Machine-learning estimates, not calculations

Formula & Space group & System & Theory & Remark & Charge-state transition level (+/0) referenced to the VBM [eV] \\
\hline
monoclinic HfO2 & P21/c & Fe on Hf's site next to Sc on Hf's site & ML-estimated HSE & shallow levels aren't counted & 0.53 \\